rhombohedral CoPdSn₄ (R3̄m), (011̄2) face | ML-PBEsol | surface energy 0.80 J/m2
tetragonal La₂O₂Te(101)/monoclinic In₂Si₂O₇(010) junction | ML-r2SCAN+rVV10 with HSE06 band edges | valence offset (film less substrate) 3.03 eV
tetragonal Cl₅RbTl₂Zn (I4/mcm), (110) face | ML-r2SCAN+rVV10 | surface energy 0.27 J/m2
Lu2CdS4 (Fd-3m), neutral Cd vacancy, Cd-rich | ML-r2SCAN | formation energy 4.39 eV
orthorhombic Ag₂CaTe₂ (Pnma), neutral Ag vacancy (V_Ag), under silver-rich conditions | ML-r2SCAN+rVV10 | formation energy 0.19 eV
amorphous silicon-arsenic-sulfur (20 at.% Si, 37 at.% As and 43 at.% S) | ML-r2SCAN+D3 (remark: a learned potential made the glass) | formation energy -0.29 eV/atom
monoclinic Ir₂Li₆O₇ (C2/m), (111̄) face | ML-r2SCAN | ionization potential 3.56 eV
amorphous iron-gallium-germanium (79 at.% Fe, 10 at.% Ga and 11 at.% Ge) | ML-r2SCAN (remark: a learned potential made the glass) | formation energy 0.04 eV/atom
YNiSn (Pnma), Ni and Sn on each other's sites, charge: 0 | ML-r2SCAN | energy to exchange two nearby atoms 2.00 eV
monoclinic CO₄Zr (P2₁/c) | ML-HSE06 with spin-orbit coupling where it matters, over all directions | electron effective mass 1.67 m_e
trigonal Cu₆Ge₃Hg₃S₂Se₄Te₆ (P3m1) | ML-r2SCAN+rVV10 | bulk modulus 59 GPa
hexagonal InMg₄Pt₂Si (P6̄m2) | ML-r2SCAN | plasma frequency 4.87 eV